Machine-learning estimates, not calculations

{"compound": "wurtzite ZnO", "system": "complex of C at the O position and Br at the O position", "method": "estimated HSE06 hybrid DFT", "remark": "shallow levels aren't counted", "transition level above valence band (+3/+1) [eV]": 0.41}
{"compound": "wurtzite AlN", "space_group": "P63mc", "system": "Mn on Al's site next to a vacancy of Al", "method": "ML-HSE06 hybrid DFT", "remark": "shallow levels aren't counted", "transition level above valence band (0/-1) [eV]": 1.92}
{"compound": "CaF2", "space_group": "#225", "system": "complex of Sc at the Ca position and N at the F position", "method": "ML-predicted HSE06 hybrid DFT", "remark": "shallow levels aren't counted", "transition level above valence band (+1/0) [eV]": 2.94}
{"compound": "monoclinic ZrO2", "space_group": "P21/c", "system": "W on Zr's site next to interstitial Mn", "method": "estimated HSE06 hybrid DFT", "remark": "shallow levels aren't counted", "transition level above valence band (+4/+3) [eV]": 2.11}
{"compound": "rutile SnO2", "system": "complex of H in an interstitial position and Li at the Sn position", "method": "ML-estimated HSE06 hybrid DFT", "remark": "shallow levels aren't counted", "transition level above valence band (+1/0) [eV]": 0.52}
{"compound": "beta-Si3N4", "system": "complex of Ta at the Si position and O at the N position", "method": "ML-estimated HSE06 hybrid DFT", "remark": "shallow levels aren't counted", "transition level above valence band (-2/-4) [eV]": 5.63}
{"compound": "HfZrO4", "space_group": "#7", "system": "complex of W at the Hf position and Ge at the Hf position, an ordered alloy", "method": "ML-predicted HSE06 hybrid DFT", "remark": "shallow levels aren't counted", "transition level above valence band (-2/-3) [eV]": 4.98}
{"compound": "ferroelectric orthorhombic HfO2", "system": "complex of Cu in an interstitial position and a vacancy on the Hf sublattice", "method": "surrogate HSE06 hybrid DFT", "remark": "shallow levels aren't counted", "transition level above valence band (+2/+1) [eV]": 1}
{"compound": "beta-Ga2O3", "space_group": "#12", "system": "complex of Cl in an interstitial position and B at the Ga position", "method": "surrogate HSE06 hybrid DFT", "remark": "shallow levels aren't counted", "transition level above valence band (0/-1) [eV]": 3.74}
{"compound": "zircon (ZrSiO4)", "system": "complex of a vacancy on the Zr sublattice and La at the Zr position", "method": "ML-estimated HSE06 hybrid DFT", "remark": "shallow levels aren't counted", "transition level above valence band (-1/-3) [eV]": 1.9}
{"compound": "cubic Sc2O3", "space_group": "#206", "system": "complex of F in an interstitial position and C at the Sc position", "method": "ML-predicted HSE06 hybrid DFT", "remark": "shallow levels aren't counted", "transition level above valence band (0/-2) [eV]": 4.49}
{"compound": "2H-WSe2", "system": "complex of Zn at the W position and Zn at the W position", "method": "ML-estimated HSE06 hybrid DFT", "remark": "shallow levels aren't counted", "transition level above valence band (0/-1) [eV]": 0.47}
{"compound": "cubic diamond (C)", "system": "complex of Cu in an interstitial position and substitutional As", "method": "ML-estimated HSE06 hybrid DFT", "remark": "shallow levels aren't counted", "transition level above valence band (+1/0) [eV]": 2.68}
{"compound": "α-GaN", "system": "complex of Zn at the Ga position and Mn at the Ga position", "method": "ML-predicted HSE06 hybrid DFT", "remark": "shallow levels aren't counted", "transition level above valence band (+1/0) [eV]": 0.86}
{"compound": "tetragonal SrTiO3", "system": "complex of Cu at the Ti position and Ag at the Sr position", "method": "surrogate HSE06 hybrid DFT", "remark": "shallow levels aren't counted", "transition level above valence band (0/-1) [eV]": 0.67}
{"compound": "A-La2O3", "system": "complex of Ti at the La position and Mn at the La position", "method": "estimated HSE06 hybrid DFT", "remark": "shallow levels aren't counted", "transition level above valence band (+2/+1) [eV]": 1.53}
{"compound": "diamond cubic Si", "system": "complex of vanadium in an interstitial position and substitutional Sn", "method": "ML-HSE06 hybrid DFT", "remark": "shallow levels aren't counted", "transition level above valence band (+2/+1) [eV]": 0.4}
{"compound": "ZB InP", "system": "complex of C at the P position and B at the In position", "method": "ML-estimated HSE06 hybrid DFT", "remark": "shallow levels aren't counted", "transition level above valence band (+2/-1) [eV]": 0.04}
{"compound": "4H-SiC", "space_group": "P63mc", "system": "In on Si's site next to interstitial Fe", "method": "estimated HSE06 hybrid DFT", "remark": "shallow levels aren't counted", "transition level above valence band (+1/0) [eV]": 0.96}
{"compound": "alpha-Al2O3", "system": "complex of Fe at the Al position and F at the O position", "method": "ML-HSE06 hybrid DFT", "remark": "shallow levels aren't counted", "transition level above valence band (+3/+2) [eV]": 0.03}
{"compound": "diamond-cubic Ge", "system": "complex of Fe in an interstitial position and C in an interstitial position", "method": "ML-HSE06 hybrid DFT", "remark": "shallow levels aren't counted", "transition level above valence band (0/-1) [eV]": 0.7}
{"compound": "rutile TiO2", "system": "complex of Sr at the Ti position and Ca at the Ti position", "method": "estimated HSE06 hybrid DFT", "remark": "shallow levels aren't counted", "transition level above valence band (-2/-4) [eV]": 0.95}
{"compound": "alpha-quartz SiO2", "space_group": "P3221", "system": "Cu on Si's site next to interstitial Cu", "method": "surrogate HSE06 hybrid DFT", "remark": "shallow levels aren't counted", "transition level above valence band (+1/0) [eV]": 1.91}
{"compound": "2H-WS2", "space_group": "P63/mmc", "system": "O on S's site next to interstitial vanadium (V, which isn't a vacancy)", "method": "surrogate HSE06 hybrid DFT", "remark": "shallow levels aren't counted", "transition level above valence band (+2/+1) [eV]": 0.7}